formula & theory & remark & conduction band lineup (second layer measured from the first layer) [eV] \\
\hline
Bi₀.₅La₀.₅ScO₃/PbTiO₃ heterojunction on K₀.₅Na₀.₅NbO₃(001) & an ML model of a dielectric-dependent hybrid with spin–orbit coupling & this method failed a lab check & -1.21 \\
β-In₀.₅Al₀.₅GaO₃/β-Ga₂O₃ heterojunction on β-Al₀.₅Ga₁.₅O₃(010) & an ML model of a dielectric-dependent hybrid with spin–orbit coupling & this method failed a lab check & 0.16 \\
Pb₀.₅Ca₀.₅ZrO₃/Sr₀.₅Ca₀.₅Zr₀.₇₅Ti₀.₂₅O₃ heterojunction on KNbO₃(001) & an ML model of a dielectric-dependent hybrid with spin–orbit coupling & this method failed a lab check & -0.90 \\
PbSnO₃/LaIn₀.₂₅Sc₀.₇₅O₃ heterojunction on PbZrO₃(001) & an ML model of a dielectric-dependent hybrid with spin–orbit coupling & this method failed a lab check & 2.76 \\